Approximate values: calculated results with some random noise added.

The approximate DFT-r2SCAN data give the metastable trap level Et − Ev (2+/+) for F on O's site next to P on Si's site in ZrSiO4 (I41/amd) as 3.83 eV.
Approximate DFT-r2SCAN | tin interstitial migration in rhombohedral yttrium oxide fluoride (R-3m, q = +4) (remark: The r2SCAN search in the smaller supercell gave a path whose top lies 0.7 eV above this path's highest saddle in that same cell; In r2SCAN a form with the displaced host atom further from the guest, or the host further rearranged, lies up to 0.1 eV below the lowest compact form; In r2SCAN the search met a form with two or more host atoms on other elements' sites, 3.7 eV under the path's top; The r2SCAN search in 96 sites also met a path whose top is at only about 2.3 eV; The lowest form's or the saddle's largest moves, in the smaller cell and then in HSE06, add up to over 0.8 Å, so HSE06's value is less sure) | upper bound for the barrier height of long-range 3-D migration | about 5.2 eV
If you need the solute–vacancy binding energy Eb (Eb > 0 for attraction) for vacancy-mediated magnesium diffusion on the iridium sublattice in fcc iridium (Fm-3m), approximate DFT-r2SCAN gives about -0.1 eV.
Evaluating the ΔE_seg (Al0.25Ga0.75As bulk → interface) for bismuth occupying the arsenic site at the boundary between the Al0.25Ga0.75As layer and the underlying GaAs(001) (1.56×10¹⁴ per cm²) with approximate DFT-r2SCAN gives about -0.09 eV.
We consider cubic CdSe (110) on top of tetragonal AgAlS2 (101), for which the approximate r²SCAN+rVV10 with HSE06 band edges conduction band offset (CdSe relative to AgAlS2) is about -1.44 eV.
For a system consisting of the complex formed by a zinc dopant on an indium site and an interstitial fluorine atom in bixbyite diindium trioxide (Ia-3) (remark: Zn_In–F_i(0) can rearrange into a lower defect; the host may rearrange around Zn_In–F_i(0); Zn_In–F_i can rearrange into a lower defect; F_i can rearrange into a lower defect), the approximate DFT-HSE06 association energy (neutral pair from neutral constituents, positive = bound) is about 1.0 eV.
